- Tb3Pt4Cu4 in #71: ML-DFT-r2SCAN formation energy from the elements -0.8 eV atom⁻¹
- LiSr5GdCa5O12 in #4: ML-DFT-r2SCAN formation energy from the elements -3.0 eV atom⁻¹
- K2Sr2Te3 in #166: ML-DFT-r2SCAN formation energy from the elements -1.6 eV atom⁻¹
- Cu3Rh5 in #65: ML-DFT-r2SCAN formation energy from the elements 0.1 eV atom⁻¹
- KBa3Hf2Nb2O12 in #115: ML-DFT-r2SCAN formation energy from the elements -3.3 eV atom⁻¹
- K4Ge5O12 in #82: ML-DFT-r2SCAN formation energy from the elements -1.9 eV atom⁻¹
- DyNi12B6 in #166: ML-DFT-r2SCAN formation energy from the elements -0.4 eV atom⁻¹
- La4NiPt2 in C2/m: ML-DFT-r2SCAN formation energy from the elements -0.8 eV atom⁻¹